Task: estimate the ML-r²SCAN+U result for the (112̄0) surface plane of CuHfO₃ (R3c) (from the bulk band edges).
Answer: VBM depth below vacuum 6.53 eV

Task: estimate the ML-HSE06 result for the (10-1) surface of PrAgSn2S4 (P2/m) (from the bulk band edges) (remark: 4f levels left out).
Answer: VBM depth below vacuum 4.49 eV

Q: What does ML-HSE06 give for the (1 0 5) surface plane of Fr₂AmCl₆ (I4/mmm) (from the bulk band edges)?
A: The VBM depth below vacuum is 7.58 eV.

Q: What does ML-HSE06 give for the (100) surface of KNb4Ag3O4F16 (P21/c) (from the bulk band edges)?
A: The VBM depth below vacuum is 7.38 eV.